{"formula": "Ca(001)/Ga2O3(100) (β-gallia type)", "xc": "ML-r2SCAN+rVV10", "remark": "this method failed a lab check", "work of separation [J/m²]": 1.57}
{"formula": "orthorhombic In6Mn6Sc", "sg": "Immm, orthorhombic", "xc": "ML-r²SCAN", "predicted band gap [eV]": 0.00}
{"formula": "trigonal Al2Ir9Lu3Sn4", "sg": "P3m1, trigonal", "xc": "ML-r²SCAN", "energy of formation [eV/atom]": -0.70}
{"formula": "cubic NSc2(331) surface", "sg": "Fd-3m, cubic", "xc": "ML-r²SCAN", "surface energy [J/m2]": 1.72}